TeS in P1 by ML-r2SCAN+rVV10 => vibrational free energy at 1000 K -459 meV per atom
Co3DyFe2 in P6_3mc by ML-r2SCAN => bulk resistivity × electron mean free path 17.2 ×10⁻¹⁶ Ω m²
AgScZr in Cmcm by ML-r2SCAN => absorptive part of the interband relative permittivity at 1.5 eV 25.4
Ca2H5Rh (110) surface in I4mm by ML-r2SCAN+rVV10 => mean of the two principal surface stresses (tension positive) 0.43 N/m
calcium metaphosphate in P-1 by ML-r2SCAN shifted to the HSE06 gap => predicted energy difference ΔE (absorption onset minus band gap) 0.670 eV
Rb6Ba2PuCo4O14 in R-3 by ML-r2SCAN+U => maximum integrated spin magnetization within an atomic sphere 2.82 μB
Mn7V7GaFe8Co in P63/mmc by ML-OFR2 => energy by which FM order is favored over the best competing order -2 meV per magnetic atom
Al3ClLi4O12Ti3 in Pm, calculated at 300 K by ML-r2SCAN => heat-capacity-weighted mean anharmonic linewidth relative to frequency (%) 2.50
MoN2 in P-6m2 by ML-r2SCAN => Debye temperature θ_D from the average phonon frequency 1046 K
Au2La3Y in Pmc2_1 by ML-r2SCAN => absorptive part of the interband relative permittivity at 0.75 eV 42.0
Cs3CrCl6 in P21/c by ML-HSE06 => predicted minimum direct band gap 4.18 eV
BaTl2(SO3)2F2 in Cmcm by ML-r2SCAN + SOC => conduction-band spin-splitting coefficient α 0.0000 eV Å